# Predictions of a model fitted to DFT for real and hypothetical materials (not first-principles results)

- BaInSnH [P3m1], interstitial In: ML-r²SCAN with HSE06 band edges (remark: further charges may be stable) E(0/1+) - E$_{VBM}$ 0.73 eV
- beta-HfNCl: ML-hybrid DFT (HSE06) predicted E$_{gap}$ 3.15 eV
- trigonal V$_{9}$InSn$_{2}$(12-32) surface [P-3c1]: ML-DFT (r2SCAN) WF 4.11 eV
- FeW2S4 [P-1]: ML-DFT (r2SCAN) shear modulus μ 46.2 GPa
- barium sulfide (100) (Fm-3m) contacted by dimolybdenum nitride (101) (I4$_{1}$/amd): ML-r²SCAN+rVV10 with HSE06 band edges (remark: this method failed a lab check) electron injection barrier 0.32 eV
- orthorhombic ordered Ba$_{0.5}$Sr$_{0.5}$Al$_{2}$C$_{2}$ [Imm2], temperature: 300: ML-DFT (r2SCAN) average LTC at 300 K excluding isotope scattering, from r2SCAN Boltzmann transport calculations 11.5 W/mK
- Ru [P63/mmc], dilute Mn solute: ML-DFT (r2SCAN) solution energy E$_{sol}$ (elemental solute reference) 0.14 eV
- titanium disilicide contact on diamond(110): ML-DFT (r2SCAN) interface energy per unit area 3.48 J/m²
- Sr$_{x}$Ca$_{1-x}$TiO$_{3}$ (x = 0.5)/silver niobate on PbSnO$_{3}$(001): an ML model of a dielectric-dependent hybrid with spin–orbit coupling (remark: this method failed a lab check) conduction band step from Sr$_{0.5}$Ca$_{0.5}$TiO$_{3}$ to AgNbO$_{3}$ -0.64 eV
- yttrium oxide (110) (Ia-3) covered by germanium selenide (001) (Pnma): ML-r²SCAN+rVV10 with HSE06 band edges valence band step from Y$_{2}$O$_{3}$ to GeSe 3.08 eV
- cubic HfYN$_{2}$ [Fm-3m]: ML-DFT (r2SCAN) heat of formation -1.95 eV atom⁻¹
- a-Te-Ge-Sb (16 at.% Ge and 5 at.% Sb, balance Te): ML-r²SCAN+rVV10 (remark: a learned potential made the glass) ΔE$_{f}$ 0.08 eV atom⁻¹
- Mo-Co-Ta metallic glass (34 at.% Co and 27 at.% Ta, balance Mo): ML-DFT (r2SCAN) (remark: a learned potential made the glass) gravimetric density 12.12 g/cm^3
- Rb3Ba2CeO6 [C2/m]: ML-DFT (r2SCAN) K$_{0}$ 54 GPa
- CoRhF6 [C2/m]: ML-hybrid DFT (HSE06) predicted E$_{gap}$ 1.11 eV
- β-(Al$_{x}$In$_{1-x}$)$_{2}$O$_{3}$ (x = 0.75)/β-Al$_{1.25}$In$_{0.5}$Ga$_{0.25}$O$_{3}$ on β-AlGaO$_{3}$(−201): an ML model of a dielectric-dependent hybrid with spin–orbit coupling (remark: this method failed a lab check) valence band step from β-Al$_{1.25}$In$_{0.5}$Ga$_{0.25}$O$_{3}$ to β-Al$_{1.5}$In$_{0.5}$O$_{3}$ -0.16 eV
- GaAs$_{1-x}$Sb$_{x}$ (x = 0.375)/ZnSe$_{1-x}$Te$_{x}$ (x = 0.25) on In$_{0.25}$Ga$_{0.75}$As(001): ML-HSE06 with spin–orbit coupling (remark: this method failed a lab check) conduction band step from GaAs$_{0.625}$Sb$_{0.375}$ to ZnSe$_{0.75}$Te$_{0.25}$ 0.17 eV
- orthorhombic Na$_{4}$GaSnH$_{11}$ [Pbam]: ML-DFT (r2SCAN) CBM effective mass 0.55 m_e
- Mn2CoF6 [P42/mnm]: ML-hybrid DFT (HSE06) ion-clamped dielectric constant 2.30
- rhombohedral Sr$_{2}$WFe [R3m]: ML-r²SCAN+rVV10 predicted E$_{gap}$ 0.00 eV
- monoclinic BaMg$_{3}$GeF$_{4}$ [Cm]: ML-DFT (r2SCAN) hole effective mass m$_{p}$* 0.79 m_e
- trigonal Fe$_{2}$Al$_{5}$Ge$_{3}$ [P3m1]: ML-DFT (r2SCAN) mean linear CTE at 300 K 12.9 ppm/K
- monoclinic ordered Na$_{0.75}$Li$_{0.25}$Sm$_{2}$YTe$_{5}$ [C2/c], carriers: electrons: ML-HSE06 with spin-orbit coupling where it matters, over all directions CBM effective mass 0.50 m_e
- triclinic RaSiSe$_{3}$ [P1], at a temperature of 300 K: ML-DFT (r2SCAN) phonon thermal conductivity of the isotopically pure crystal 0.52 W/mK